compound  symmetry  case  theory  remark  result
Gd2GeTe4  C2/m  iron incorporated on the germanium sublattice  an ML model of the study of a defect (r²SCAN+rVV10, against HSE06's band edges)  further charges may be stable  ΔHf of the defect at EF = E_VBM + Eg/2 in its most favorable growth limit 0.57 eV
Na8N2O  I41md  C on N's site, in the growth that favours it most  ML-r²SCAN with HSE06 band edges  further charges may be stable  formation energy ΔEf with the Fermi level at the center of the bandgap 2.76 eV
Mg3Te2Se  Cc  Na on Mg's site, in the growth that favours it most  ML-r²SCAN+rVV10 with HSE06 band edges  further charges may be stable  formation energy ΔEf with the Fermi level at the center of the bandgap 0.53 eV
NaCdSb  Cmmm  cadmium vacancy, in the growth environment that most promotes this defect  ML-r²SCAN+rVV10 with HSE06 band edges  further charges may be stable  formation energy ΔEf with the Fermi level at the center of the bandgap 0.73 eV